Estimated by a model fitted to DFT

compound; method; remark; work of separation [J/m²]
Fm-3m CoSi2(111) on R-3m NaHoS2(0001); ML-r²SCAN+rVV10; this method failed a lab check: work of separation; 0.67
Pnma SrSnO3(001) on Fd-3m Ge(100); ML-r²SCAN+rVV10; -; 1.69
P6_3/mmc AlTi4N3(0001) on top of Imm2 Cu2GeTe3(010); ML-r²SCAN+rVV10; -; 2.68
Pnma TiSi(110) on top of Pm-3n Mo3Ge(100); ML-r²SCAN+rVV10; -; 4.42
C2/m TaSb2(001) on top of Fm-3m Pt(100); ML-r²SCAN+rVV10; -; 4.58
Pm-3m YPt3(100) on top of I4_1md NbP(101); ML-r²SCAN+rVV10; -; 4.14
P4/mmm BaNb7O9(001) on Pm-3m MgPd(100); ML-r²SCAN+rVV10; -; 1.42
Pm-3m BaMoO3(110) on top of I4_1/amd YSi2(103); ML-r²SCAN+rVV10; -; 1.15
Fm-3m HgF2(111) on top of I4_1/a CaMoO4(101); ML-r²SCAN+rVV10; -; 0.88
Fm-3m NiSi2(110) on top of P4_2/mnm MoO2(101); ML-r²SCAN+rVV10; -; 1.79
R-3m Ba3V2O8(01-12) on top of Pnma Sb2S3(100); ML-r²SCAN+rVV10; -; 0.41
Pm-3m LaZn(110) on top of Fm-3m Cs2TeBr6(100); ML-r²SCAN+rVV10; this method failed a lab check: work of separation; 0.39
Fd-3m Si(100) on Pm-3m KMgF3(110); ML-r²SCAN+rVV10; -; 1.1
Pm-3m NbIr3(100) on top of Cmc2_1 Bi2SiO5(100); ML-r²SCAN+rVV10; this method failed a lab check: work of separation; 3.41
Pbcm TlF(100) on top of R-3c Ga2O3(01-12); ML-r²SCAN+rVV10; -; 0.53
R-3m CuAlO2(01-12) on top of Pnma SrHfO3(010); ML-r²SCAN+rVV10; -; 1.77
Ca(111) on SiC(110) (zinc blende structure); ML-r²SCAN+rVV10; this method failed its lab check; 2.35
Fm-3m Cu(100) on P63/mmc Mo2GaC(0001); ML-r²SCAN+rVV10; -; 4.43
Fm-3m Rh(110) on top of Fddd Sc2Se3(001); ML-r²SCAN+rVV10; this method failed a lab check: work of separation; 2.15
P4bm Ba2TiSi2O8(110) on R-3m B6P(01-12); ML-r²SCAN+rVV10; -; 1.8
Fm-3m Na2Se(110) on top of P6_3mc CdS(11-20); ML-r²SCAN+rVV10; -; 0.45
P6_3/mmc Sr(0001) on top of I4/mmm Pa(110); ML-r²SCAN+rVV10; -; 1.61
Im-3m Li(111) on top of Fm-3m Al(110); ML-r²SCAN+rVV10; -; 1.65
F-43m InAs(110) on top of Pnma GdAlO3(100); ML-r²SCAN+rVV10; -; 0.52
Cmcm HfSi2(001) on top of C2/m Hf2Te(001); ML-r²SCAN+rVV10; -; 1.94
Pm-3m HoRh(100) on P21/m Nb2Se3(10-1); ML-r²SCAN+rVV10; -; 2.21
R-3m TlBiS2(0001) on top of Fm-3m ZrO2(111); ML-r²SCAN+rVV10; -; 0.27
Cmcm Pd3S(001) on top of I4/mmm Rb2CaH4(001); ML-r²SCAN+rVV10; this method failed a lab check: work of separation; 1.35
C2/c Ta2O5(100) on top of P-3m1 Ge2As2Te5(0001); ML-r²SCAN+rVV10; -; 0.34
Cmcm HfGe2(010) on top of I4/mmm Gd2BiO2(103); ML-r²SCAN+rVV10; -; 1.68
Fd-3m YPt2(100) on Cmmm CdUO4(010); ML-r²SCAN+rVV10; this method failed a lab check: work of separation; 2.26
R-3m Ba3As2O8(01-12) on top of Fm-3m LiBr(100); ML-r²SCAN+rVV10; -; 0.71